SrPd2Ge in Cmcm by ML-DFT-HSE06 → predicted energy gap 0.0 eV
Se9Te3TmY7 in #63 by ML-DFT-HSE06 (remark: 4f levels left out) → predicted energy gap 1.7 eV
Mn2Sb2Sr in #164 by ML-DFT-HSE06 → predicted energy gap 0.9 eV
O32ReV7Yb12 in #1 by ML-DFT-HSE06 → predicted energy gap 0.5 eV
Li2SrPbO4 in I-42m by ML-DFT-HSE06 → predicted energy gap 3.1 eV
AgCd2ZnF8 in P-1 by ML-DFT-HSE06 → predicted energy gap 2.9 eV
MgO5S in #15 by ML-DFT-HSE06 → predicted energy gap 4.9 eV
Ba2O8Ti3 in #186 by ML-DFT-HSE06 → predicted energy gap 4.2 eV
Ni2O7Ta2 in #15 by ML-DFT-HSE06 → predicted energy gap 4.6 eV
Cl9Cr2MnRb3 in #164 by ML-DFT-HSE06 → predicted energy gap 0.0 eV
BBi3Ge5O18Te in #1 by ML-DFT-HSE06 → predicted energy gap 4.7 eV
KSr2TlO4 in Pnma by ML-DFT-HSE06 → predicted energy gap 2.7 eV